Crystal & Functional & Remark & Result \\
\hline
interface of β-Al$_{1.5}$In$_{0.25}$Ga$_{0.25}$O$_{3}$ with β-Al$_{0.75}$In$_{0.5}$Ga$_{0.75}$O$_{3}$ on a (−201) β-Sc$_{2}$S$_{3}$ substrate & an ML model of a dielectric-dependent hybrid with spin–orbit coupling & this method failed a lab check & E$_{c}$(β-Al$_{0.75}$In$_{0.5}$Ga$_{0.75}$O$_{3}$) - E$_{c}$(β-Al$_{1.5}$In$_{0.25}$Ga$_{0.25}$O$_{3}$) -0.9 eV \\
interface of β-Al$_{0.25}$In$_{0.25}$Ga$_{1.5}$O$_{3}$ with β-AlGaO$_{3}$ on a (010) β-In$_{0.5}$Ga$_{1.5}$O$_{3}$ substrate & an ML model of a dielectric-dependent hybrid with spin–orbit coupling & this method failed a lab check & E$_{c}$(β-AlGaO$_{3}$) - E$_{c}$(β-Al$_{0.25}$In$_{0.25}$Ga$_{1.5}$O$_{3}$) 0.9 eV \\
interface of SrHfO$_{3}$ with BaSnO$_{3}$ on a (001) BiScO$_{3}$ substrate & an ML model of a dielectric-dependent hybrid with spin–orbit coupling & this method failed a lab check & E$_{c}$(BaSnO$_{3}$) - E$_{c}$(SrHfO$_{3}$) -3.1 eV \\
K0.5Ag0.5Ta0.5Nb0.5O3/KTaO3 on BaTiO3(001) & an ML model of a dielectric-dependent hybrid with spin–orbit coupling & this method failed a lab check & E$_{c}$(KTaO$_{3}$) - E$_{c}$(K$_{0.5}$Ag$_{0.5}$Ta$_{0.5}$Nb$_{0.5}$O$_{3}$) 0.3 eV \\
interface of β-AlGaO$_{3}$ with β-Al$_{0.75}$In$_{0.25}$GaO$_{3}$ on a (010) β-Al$_{0.75}$Ga$_{1.25}$O$_{3}$ substrate & an ML model of a dielectric-dependent hybrid with spin–orbit coupling & this method failed a lab check & E$_{c}$(β-Al$_{0.75}$In$_{0.25}$GaO$_{3}$) - E$_{c}$(β-AlGaO$_{3}$) -0.6 eV \\
LaScO3/BaTiO3 on LSAT(001) & an ML model of a dielectric-dependent hybrid with spin–orbit coupling & this method failed a lab check & E$_{c}$(BaTiO$_{3}$) - E$_{c}$(LaScO$_{3}$) -2.9 eV \\
β-Al0.5Ga1.5O3/β-Al1.25In0.25Ga0.5O3 on β-AlGaO3(010) & an ML model of a dielectric-dependent hybrid with spin–orbit coupling & this method failed a lab check & E$_{c}$(β-Al$_{1.25}$In$_{0.25}$Ga$_{0.5}$O$_{3}$) - E$_{c}$(β-Al$_{0.5}$Ga$_{1.5}$O$_{3}$) 0.2 eV \\
interface of Na$_{0.5}$Ag$_{0.5}$NbO$_{3}$ with SrHfO$_{3}$ on a (001) SrHfO$_{3}$ substrate & an ML model of a dielectric-dependent hybrid with spin–orbit coupling & this method failed a lab check & E$_{c}$(SrHfO$_{3}$) - E$_{c}$(Na$_{0.5}$Ag$_{0.5}$NbO$_{3}$) 2.8 eV \\
interface of AgNb$_{0.75}$Sb$_{0.25}$O$_{3}$ with KTa$_{0.5}$Nb$_{0.5}$O$_{3}$ on a (001) NaSbO$_{3}$ substrate & an ML model of a dielectric-dependent hybrid with spin–orbit coupling & this method failed a lab check & E$_{c}$(KTa$_{0.5}$Nb$_{0.5}$O$_{3}$) - E$_{c}$(AgNb$_{0.75}$Sb$_{0.25}$O$_{3}$) 0.1 eV \\
interface of NaTa$_{0.5}$Nb$_{0.5}$O$_{3}$ with Ba$_{0.5}$Pb$_{0.5}$SnO$_{3}$ on a (001) CaSnO$_{3}$ substrate & an ML model of a dielectric-dependent hybrid with spin–orbit coupling & this method failed a lab check & E$_{c}$(Ba$_{0.5}$Pb$_{0.5}$SnO$_{3}$) - E$_{c}$(NaTa$_{0.5}$Nb$_{0.5}$O$_{3}$) -0.3 eV \\
interface of LaAlO$_{3}$ with NaTaO$_{3}$ on a (001) K$_{0.5}$Na$_{0.5}$TaO$_{3}$ substrate & an ML model of a dielectric-dependent hybrid with spin–orbit coupling & this method failed a lab check & E$_{c}$(NaTaO$_{3}$) - E$_{c}$(LaAlO$_{3}$) -1.3 eV \\
interface of Sr$_{0.5}$Pb$_{0.5}$Ti$_{0.75}$Ge$_{0.25}$O$_{3}$ with KNbO$_{3}$ on a (001) LaInO$_{3}$ substrate & an ML model of a dielectric-dependent hybrid with spin–orbit coupling & this method failed a lab check & E$_{c}$(KNbO$_{3}$) - E$_{c}$(Sr$_{0.5}$Pb$_{0.5}$Ti$_{0.75}$Ge$_{0.25}$O$_{3}$) -0.5 eV \\